Approximate values: calculated results with some random noise added.

For Cu<sub>15</sub>Si<sub>4</sub>(100) on BaS(100) (remark: this method failed a lab check: a barrier's change between two metals on one substrate), approximate r²SCAN+rVV10 with HSE06 band edges gives the p-type barrier height as 2.40 eV.
We consider LaRu<sub>2</sub>/AlP(001) (remark: this method failed its lab check), for which the approximate r²SCAN with HSE06 band edges p-type barrier height is 1.46 eV.
The table lists the approximate r²SCAN with HSE06 band edges p-type barrier height for ZrNi<sub>2</sub>Si<sub>2</sub>/AlN(000-1) (remark: this method failed its lab check) as about 3.45 eV.
Based on approximate r²SCAN+rVV10 with HSE06 band edges, the p-type barrier height for HoS(100) on WSe<sub>2</sub>(0001) (remark: this method failed a lab check: a barrier's change between two metals on one substrate; 4f levels left out) is estimated at about 0.9 eV.
Within the approximate r²SCAN with HSE06 band edges approximation, the p-type barrier height for Nb<sub>3</sub>Rh/α-Ga<sub>2</sub>O<sub>3</sub>(11-20) (remark: this method failed its lab check) takes the value about 4.22 eV.
The p-type barrier height for RhGe/Si(111), according to approximate r²SCAN with HSE06 band edges, is 0.33 eV.
For reference, the approximate r²SCAN+rVV10 with HSE06 band edges p-type barrier height for monolayer MoS2 on Ir(110) (remark: this method failed a lab check: a barrier's change between two contacts, against spectra) is 1.4 eV.
When HfNi2Si2 on AlSb(001) (remark: this method failed its lab check) is treated with approximate r²SCAN with HSE06 band edges, the p-type barrier height is about 0.58 eV.
Within approximate r²SCAN with HSE06 band edges, the p-type barrier height for Ta on ZnO(0001) (remark: this method failed its lab check) comes to 3.34 eV.
The short answer is that the approximate r²SCAN with HSE06 band edges p-type barrier height for PtZn/AlP(001) (remark: this method failed its lab check) is 1.6 eV.
This section concerns NbB<sub>2</sub>(10-11) on CdZnTe<sub>2</sub>(100) [zincblende (110)] (remark: this method failed a lab check: a barrier's change between two metals on one substrate), whose p-type barrier height in approximate r²SCAN+rVV10 with HSE06 band edges is 1.01 eV.
The p-type barrier height obtained with approximate r²SCAN with HSE06 band edges for Cu on Ga2AsSb(001) (remark: this method failed a lab check: a barrier's change between two contacts on one III–V crystal; this method failed a lab check: a barrier's change between two nitrides or other such compounds on Si or Ge) is about 0.15 eV.
